# ML estimates (not simulated directly)

compound & space group & method & Poisson ratio \\
\hline
CeTaO4Br & Pc, no. 7 & ML-r2SCAN+U & 0.289 \\
Zr2Nb2ZnIr6Rh2 & P31m & ML-DFT-r2SCAN & 0.320 \\
Ca3FeSbO6 & R-3c, no. 167 & ML-r2SCAN+U & 0.291 \\
Sr2Pd3AuGe4 & P-4m2 & ML-DFT-r2SCAN & 0.346 \\
SrPd2 & C2/m & ML-DFT-r2SCAN & 0.335 \\
Fe6RhSr5 & Immm & ML-DFT-r2SCAN & 0.283 \\
YBiIn2Te4 & P2/m, no. 10 & ML-r2SCAN+rVV10 & 0.257 \\
Nd3PuO7 & P2_1, no. 4 & ML-DFT-r2SCAN & 0.304 \\
MgBi7Se2S3F13 & P2_1, no. 4 & ML-DFT-r2SCAN & 0.292 \\
TlPrMo2O8 & P4/nnc & ML-DFT-r2SCAN & 0.269 \\
RaAu2F8 & P4/mcc & ML-DFT-r2SCAN & 0.321 \\
La3Bi2Se10 & C2/m & ML-r2SCAN+rVV10 & 0.307 \\
Sr3YbTi2O9 & P-3m1 & ML-DFT-r2SCAN & 0.265 \\
Ta5Zn2Ge & I4/mcm, no. 140 & ML-DFT-r2SCAN & 0.268 \\
Y2ScPtAu2Ga3 & P4_2/mnm, no. 136 & ML-DFT-r2SCAN & 0.311 \\
HfTi10SiP6N6 & R3 & ML-DFT-r2SCAN & 0.251 \\
Y2Rh3Ge5 & Ibam, no. 72 & ML-DFT-r2SCAN & 0.349 \\
Pu4Fe2O & Fd-3m & ML-DFT-r2SCAN & 0.289 \\
SrAg2GeTeSe3 & P1, no. 1 & ML-r2SCAN+rVV10 & 0.333 \\
NaCaBiMoO6 & P21 & ML-DFT-r2SCAN & 0.278 \\
CaLiScTe3 & P2_1/m, no. 11 & ML-r2SCAN+rVV10 & 0.261 \\
FrVS2 & R-3m & ML-DFT-r2SCAN & 0.270 \\
La3Sc3InSi2O2 & P3m1, no. 156 & ML-DFT-r2SCAN & 0.260 \\
CaVF6 & P-1, no. 2 & ML-r2SCAN+U & 0.152 \\